Estimated by a model fitted to DFT

Au(001) on Li3PO4(110) (lithiophosphate structure) | ML-estimated r²SCAN+rVV10 (remark: this method failed a lab check: a work of adhesion's change between two substrates) | W_sep: 0.51 J/m^2
Fm-3m TiN(100) on Fd-3m LuRh2(100) | ML-estimated r²SCAN+rVV10 | W_sep: 2.11 J/m^2
I4/mmm Pt2Si(101) on P6322 Ni3N(0001) | ML-estimated r²SCAN+rVV10 | W_sep: 3.61 J/m^2
Pb(001) on O-ended PdCoO2(0001) (delafossite structure) | ML-estimated r²SCAN+rVV10 (remark: this method has passed no lab check, and failed one on pairs that react) | W_sep: 2.31 J/m^2
HoRh(110) (Pm-3m) with a TiSi2(010) (Fddd) overlayer | ML-estimated r²SCAN+rVV10 | W_sep: 3.04 J/m^2
CoSi(100) (P213) with a CoGa3(100) (P42/mnm) overlayer | ML-estimated r²SCAN+rVV10 | W_sep: 2.73 J/m^2
P63/mmc Mg(10-10) on Pmc21 AlGaN2(100) [wurtzite (11-20)] | ML-estimated r²SCAN+rVV10 (remark: this method failed a lab check: work of separation) | W_sep: 1.77 J/m^2
Li(110) on NbC(001) (rock salt structure) | ML-estimated r²SCAN+rVV10 (remark: this method has passed no lab check, and failed one on pairs that react) | W_sep: 1.74 J/m^2
Ge4As2Te7(0001) (R-3m) with an Y4C5(100) (Pbam) overlayer | ML-estimated r²SCAN+rVV10 (remark: this method failed a lab check: work of separation) | W_sep: 1.18 J/m^2
Fm-3m Ir(111) on R-3m Ba2PCl(0001) | ML-estimated r²SCAN+rVV10 (remark: this method failed a lab check: work of separation) | W_sep: 0.92 J/m^2
Cu3Al(001) (Pmmn) with a Fe(110) (Im-3m) overlayer | ML-estimated r²SCAN+rVV10 | W_sep: 3.44 J/m^2
NbRuSb(100) (F-43m) with a KZnF3(100) (Pm-3m) overlayer | ML-estimated r²SCAN+rVV10 | W_sep: 0.99 J/m^2
RbCl(110) (Fm-3m) with an AgInSe2(101) (I-42d) overlayer | ML-estimated r²SCAN+rVV10 | W_sep: 0.39 J/m^2
Fd-3m LiZn(111) on Pm-3m TiRe(110) | ML-estimated r²SCAN+rVV10 | W_sep: 2.71 J/m^2
Co2FeAl(110) (Fm-3m) with a PtSn2(111) (Fm-3m) overlayer | ML-estimated r²SCAN+rVV10 | W_sep: 2.19 J/m^2
P2/c MgWO4(010) on F-43m BP(110) | ML-estimated r²SCAN+rVV10 | W_sep: 0.42 J/m^2
PbTiO3(100) (P4mm) with a BaMgF4(010) (Cmc21) overlayer | ML-estimated r²SCAN+rVV10 | W_sep: 1.13 J/m^2
Sr(001) bonded to Mo-ended rhombohedral MoB2-type MoB2(0001) | ML-estimated r²SCAN+rVV10 (remark: this method has passed no lab check, and failed one on pairs that react) | W_sep: 1.81 J/m^2
BiOI(001) (P4/nmm) with an OsP2(101) (Pnnm) overlayer | ML-estimated r²SCAN+rVV10 | W_sep: 0.31 J/m^2
Ni3Si(111) (Pm-3m) with a TbZn(100) (Pm-3m) overlayer | ML-estimated r²SCAN+rVV10 | W_sep: 3.56 J/m^2
CuInTe2(110) (I-42d) with a RuSb2(110) (Pnnm) overlayer | ML-estimated r²SCAN+rVV10 | W_sep: 0.59 J/m^2
PdS(001) (P42/m) with a TmIn3(100) (Pm-3m) overlayer | ML-estimated r²SCAN+rVV10 (remark: this method failed a lab check: work of separation) | W_sep: 2.63 J/m^2
Cd(0001) bonded to MgB-ended aluminium diboride-type MgB2(10−14) | ML-estimated r²SCAN+rVV10 (remark: this method has passed no lab check, and failed one on pairs that react) | W_sep: 1.38 J/m^2
CaTi2O4(001) (Cmcm) with a LaPt2(111) (Fd-3m) overlayer | ML-estimated r²SCAN+rVV10 | W_sep: 2.41 J/m^2